{"compound": "AgGa3P2Se2", "space_group": "No. 115", "method": "ML-r2SCAN", "Poisson ratio": 0.31}
{"compound": "Ba2Sr3Ca4Zn6Au6", "space_group": "Pm", "method": "ML-r2SCAN", "Poisson ratio": 0.34}
{"compound": "Ir6Al7", "space_group": "R-3m", "method": "ML-r2SCAN", "Poisson ratio": 0.30}
{"compound": "UZrMnSi2", "space_group": "No. 12", "method": "ML-r2SCAN", "Poisson ratio": 0.20}
{"compound": "α-cobalt sulfate", "method": "ML-r2SCAN+U", "Poisson ratio": 0.27}
{"compound": "GaAl2VO6", "space_group": "No. 146", "method": "ML-r2SCAN+U", "Poisson ratio": 0.30}
{"compound": "ZnCoSiO4", "space_group": "No. 91", "method": "ML-r2SCAN+U", "Poisson ratio": 0.31}
{"compound": "Mg4Al12Zn2Ga2Ag3Au", "space_group": "Cm", "method": "ML-r2SCAN+rVV10", "Poisson ratio": 0.31}